Estimates, from a fitted model

Property summary for LaMo2Si2C (P4/mmm, no. 123): ML-estimated modulus of compression, 157 GPa.
ML-estimated bulk modulus B of WC4 is 330 GPa at RT.
IIRC the ML-estimated volume modulus of Al(CoB)2 is around 225 GPa.
The room-temperature ML-estimated bulk modulus B of Eu3Tl2P3O15 is 140 GPa.